Learned estimates of DFT results for possibly hypothetical materials:

At the ML-r2SCAN+rVV10 level, MoIn31Sb32 (P-43m) shows an energy of the lowest non-ferromagnetic order relative to the ferromagnetic state of -2 meV per magnetic atom.